LiFe4(PO4)3 (space group P21/c); ML-r2SCAN+U shifted to the HSE06 gap; direct optical absorption onset E_onset at 10 μm⁻¹: 6.20 eV
LuZnO3 (space group P21/c); ML-r2SCAN+U; F_vib including zero-point energy at 1000 K: -254 meV/atom